Estimates, from a fitted model

Columns: ML-estimated linear thermal expansion coefficient [10⁻⁶/K]; ML-estimated bulk modulus [GPa]; ML-estimated indentation hardness [GPa]; ML-estimated volume per atom [Å³ per atom]; ML-estimated enthalpy of formation from the elements [eV/atom]
RuS0.4Se1.6: 8.6, 160, 12.2, 16.8, -0.59
Au0.5K0.5: 35.9, 20, 0.51, 30, -0.26
NdBa2PO6: 10.3, 120, 7.0, 14.8, -3.33
Tl0.3Al0.7: 22.1, 58, 1.11, 21, 0.08
TaSr2Cl5O17: 32.6, 28, 1.66, 14.8, -0.93
ordered Hf0.75Ti0.25O2: 7.0, 180, 10.1, 11.3, -3.65
Co0.1Ni0.9: 12.7, 190, 1.63, 10.9, -0.03
GeO: 15.5, 40, 3.52, 15.0, -1.41
YSr4B3O10: 9.8, 79, 5.9, 13.6, -3.26
silver arsenide: 22.5, 90, 1.52, 17.7, 0.03
AlAs3I18: 32.7, 9, 0.71, 42, -0.22
Fe0.82Rh1.18: 10.0, 200, 2.56, 13.4, -0.10
Ba(ReO4)2: 19.8, 30, 2.82, 16.4, -2.05
CaCs2C: 27.5, 12, 0.97, 42, 0.05
monoclinic TaLaBa2O6 (space group C2/m, monoclinic): 7.4, 130, 5.9, 16.0, -3.41
W2Ru6Er: 7.8, 260, 6.8, 15.3, -0.09